Machine-learning estimates, not calculations

When Pnma NiSi(011) on Fm-3m Ni(111) is calculated with surrogate r2SCAN+rVV10, the work of separation per unit area is 3.8 J/m^2.
We ran surrogate r2SCAN+rVV10 on P-1 Bi4O7(010) covered by I4_1md NbP(103) (remark: this method failed a lab check: work of separation) and found that its work of separation per unit area is 0.6 J/m^2.
We ran surrogate r2SCAN+rVV10 on I4/mmm In(001) on Fd-3m LaNi2(111) and found that its work of separation per unit area is 2.2 J/m^2.
When P4_2/mnm CrO2(100) covered by Im-3m Fe(100) is calculated with surrogate r2SCAN+rVV10, the work of separation per unit area is 2.1 J/m^2.
When Pm-3m TmAu(100) covered by C2/m TaSb2(001) is calculated with surrogate r2SCAN+rVV10, the work of separation per unit area is 2.8 J/m^2.
We ran surrogate r2SCAN+rVV10 on Sn(100) on B-ended MgB2(10−14) (aluminium diboride structure) (remark: this method has passed no lab check, and failed one on pairs that react) and found that its interface separation energy is 1.3 J/m^2.
When P2_1/m V2O5(001) covered by P6_3/mmc Re(0001) is calculated with surrogate r2SCAN+rVV10 (remark: this method failed a lab check: work of separation), the work of separation per unit area is 1.7 J/m^2.
When P-3m1 Tm2O2S(0001) covered by R-3m PtCoO2(0001) is calculated with surrogate r2SCAN+rVV10 (remark: this method failed a lab check: work of separation), the work of separation per unit area is 2.7 J/m^2.
When I4/mmm Ba4As2O(001) covered by Pca2_1 HfO2(100) is calculated with surrogate r2SCAN+rVV10, the work of separation per unit area is 1.1 J/m^2.
When Fm-3m Li2S(110) covered by Cmc2_1 HfGeTe4(010) is calculated with surrogate r2SCAN+rVV10, the work of separation per unit area is 0.3 J/m^2.
We ran surrogate r2SCAN+rVV10 on Fd-3m Ti2C(110) covered by Pm-3m FeCo(110) and found that its work of separation per unit area is 3.5 J/m^2.
We ran surrogate r2SCAN+rVV10 on Fd-3m Fe3O4(110) covered by P6_3/mmc Zr3Al3C5(0001) and found that its work of separation per unit area is 2.5 J/m^2.
When F-43m GaSb(110) covered by R-3 Ba2BiSbO6(0001) is calculated with surrogate r2SCAN+rVV10, the work of separation per unit area is 0.5 J/m^2.
When C2/m In2Si2O7(110) covered by Cmcm TaB(010) is calculated with surrogate r2SCAN+rVV10 (remark: this method failed a lab check: work of separation), the work of separation per unit area is 3.4 J/m^2.
We ran surrogate r2SCAN+rVV10 on F-43m ZnTe(111)B covered by Im-3m Cs(111) (remark: this method failed a lab check: work of separation) and found that its work of separation per unit area is 0.9 J/m^2.
We ran surrogate r2SCAN+rVV10 on P6_3/mmc Os(10-10) covered by P6/mmm LaGa2(0001) and found that its work of separation per unit area is 3.6 J/m^2.
When Pm-3n Mo3Si(110) covered by C2/c Cu6Sn5(100) is calculated with surrogate r2SCAN+rVV10, the work of separation per unit area is 3.8 J/m^2.
We ran surrogate r2SCAN+rVV10 on Fm-3m HfO2(110) covered by Pnnm Zr2Se(100) (remark: this method failed a lab check: work of separation) and found that its work of separation per unit area is 1.5 J/m^2.
We ran surrogate r2SCAN+rVV10 on Cu(111) bonded to TaN-ended Ta2N(10−11) (remark: this method has passed no lab check, and failed one on pairs that react) and found that its interface separation energy is 2.6 J/m^2.
When Fm-3m Co2FeAl(100) on Fm-3m NaCl(110) is calculated with surrogate r2SCAN+rVV10 (remark: this method failed a lab check: work of separation), the work of separation per unit area is 0.8 J/m^2.
We ran surrogate r2SCAN+rVV10 on Fm-3m KH(100) covered by P6_3mc MoN(10-10) (remark: this method failed a lab check: work of separation) and found that its work of separation per unit area is 1 J/m^2.
We ran surrogate r2SCAN+rVV10 on Fd-3m ZrW2(111) covered by P6_3/mmc Os(0001) and found that its work of separation per unit area is 6.3 J/m^2.
When I4/mmm HfH2(101) on Fm-3m Ba2MgWO6(100) is calculated with surrogate r2SCAN+rVV10 (remark: this method failed a lab check: work of separation), the work of separation per unit area is 2 J/m^2.
We ran surrogate r2SCAN+rVV10 on Pm-3m TmAu(100) on P6/mmm NdGa2(0001) and found that its work of separation per unit area is 2.8 J/m^2.
We ran surrogate r2SCAN+rVV10 on I41/amd YSi2(101) on F-43m ScPdSb(110) (remark: this method failed a lab check: work of separation) and found that its work of separation per unit area is 1.9 J/m^2.
We ran surrogate r2SCAN+rVV10 on F-43m GaP(100) covered by Pm-3m YZn(100) (remark: this method failed a lab check: work of separation) and found that its work of separation per unit area is 3.4 J/m^2.
We ran surrogate r2SCAN+rVV10 on P-6m2 GaSe(0001) covered by Cmc2_1 Rb2S3(110) and found that its work of separation per unit area is 0.2 J/m^2.
When I4/mmm In(110) on P63/mmc MnBi(10-10) is calculated with surrogate r2SCAN+rVV10, the work of separation per unit area is 1.1 J/m^2.
We ran surrogate r2SCAN+rVV10 on P6_3/mmc CuScO2(10-10) covered by Im-3m V(110) (remark: this method failed a lab check: work of separation) and found that its work of separation per unit area is 3.1 J/m^2.
When Fm-3m NdS(100) covered by Pnnm Pd2B(010) is calculated with surrogate r2SCAN+rVV10, the work of separation per unit area is 1.7 J/m^2.
We ran surrogate r2SCAN+rVV10 on Na(110) bonded to YSi(111) (remark: this method has passed no lab check, and failed one on pairs that react) and found that its interface separation energy is 0.8 J/m^2.
We ran surrogate r2SCAN+rVV10 on P6_3mc InN(10-10) covered by P6/mmm YSi2(10-10) (remark: this method failed a lab check: work of separation) and found that its work of separation per unit area is 1.9 J/m^2.